Q: What does ML-HSE06 give for Mg2CoAsO6 (I4/mmm)?
A: The electronic contribution to the dielectric constant is 4.42.

Q: What does ML-HSE06 give for Ag2CaO4Si (Fmm2)?
A: The electronic contribution to the dielectric constant is 3.63.

Task: estimate the ML-r2SCAN result for F4HORbTe (C2/c).
Answer: r2SCAN high-frequency relative permittivity 2.29

Task: estimate the ML-HSE06 result for Ac2Fe3Ge6O21Tl (Aea2).
Answer: electronic contribution to the dielectric constant 3.63

Task: estimate the ML-r2SCAN result for BaFe2O4 (C2/c).
Answer: electronic contribution to the dielectric constant 4.20

Q: What does ML-HSE06 give for AuCs3F6 (P4/mnc)?
A: The electronic contribution to the dielectric constant is 2.29.

Q: What does ML-r2SCAN give for AgCaLaSe2Te (Cmcm)?
A: The r2SCAN high-frequency relative permittivity is 6.95.

Q: What does ML-HSE06, on the structure from r2SCAN+U give for H8O6Zn (P6_3cm)?
A: The electronic contribution to the dielectric constant is 2.26.

Q: What does ML-HSE06 give for H2MgSi3O8 (P21)?
A: The electronic contribution to the dielectric constant is 2.29.

Task: estimate the ML-r2SCAN result for LiMgAlCuO4 (P1).
Answer: electronic contribution to the dielectric constant 3.87

Task: estimate the ML-r2SCAN+U and PBEsol+U result for GeO3Sn (P-1).
Answer: electronic contribution to the dielectric constant 4.76

Task: estimate the ML-HSE06 result for GeO4SiTe4Ti2 (I4_1/a).
Answer: electronic contribution to the dielectric constant 8.6